1. LuSc/amorphous Al₂O₃ interface, with 4.5 O/nm² at the interface: ML-r²SCAN (remark: a learned potential made the glass; this method failed a lab check) effective work function 3.27 eV
2. Bi2Al2Te5 (P-3m1), (01-11) surface: ML-r²SCAN surface energy 0.20 J/m2
3. B1 MgO (100) with a hexagonal PdTe (101̄0) overlayer: ML-r²SCAN+rVV10 (remark: this method failed a lab check) work of separation 0.37 J/m²
4. SrCa2GeI2 (C2): ML-r²SCAN+rVV10 hole mass 1.95 m_e
5. monoclinic Cr₂Sr₂O₇ (No. 12), (001) surface: ML-r²SCAN+U ionization potential 4.61 eV
6. ZnC4N4H2Te6 (Pbcn): ML-r²SCAN+rVV10 hole mass 0.85 m_e
7. trigonal LiV₃O₁₂S₂ (No. 165): ML-r²SCAN electron effective mass 4.5 m_e
8. glassy SiO₂-Ta₂O₅-TiO₂-Al₂O₃ (molar ratio 53.4:19.3:22.4:5): ML-r²SCAN (remark: a learned potential made the glass) formation energy -2.95 eV/atom
9. 1L ZrSe₂ in contact with Bi (0001): ML-r²SCAN+rVV10 with HSE06 band edges (remark: this method failed a lab check) electron barrier 0.20 eV
10. monoclinic Cu₂Y₈S (No. 12): ML-HSE06 predicted band gap 0.00 eV
11. Pd (111) bonded to spinel-type ZnAl₂O₄ (001): ML-r²SCAN+rVV10 with HSE06 band edges electron barrier 3.15 eV
12. tetragonal Ru₂Sc₃Ca (No. 123): ML-r²SCAN plasma frequency 3.75 eV
13. BaHf4O9 (P-6c2), Ba migration by the vacancy mechanism, charge: 2, path: the easiest: ML-HSE06 on a learned potential's paths migration barrier 1.35 eV
14. monoclinic Ga₂PdY₈ (No. 12), (100) surface: ML-r²SCAN work function 2.93 eV
15. monoclinic PtAl₃Hf₄ (No. 5): ML-r²SCAN resistivity at 300 K 103 μΩ cm
16. face-centered cubic Au (111) with a hexagonal Ti₂GaC (0001) overlayer, fit 2: ML-r²SCAN+rVV10 (remark: this method failed a lab check) work of separation 4.42 J/m²